# Approximate values from a learned model for materials that may not exist (not simulated directly)

When RbTe4As3P3 in Cmm2, orthorhombic is calculated with ML-HSE06 hybrid DFT, the predicted energy band gap is 1.2 eV.